Surrogate-model predictions

surrogate r2SCAN+rVV10 run on interface between nickel monoaluminide (110) and titanium dioxide (100) (rutile structure) (remark: this method failed a lab check: a work of adhesion's change between two substrates) finished: separation work = 0.75 J/m²
surrogate r2SCAN+rVV10 run on P63/mmc Ti3SiC2(0001) on P-3m1 ZrTe2(0001) finished: ideal work of separation (W_sep) = 2.15 J/m²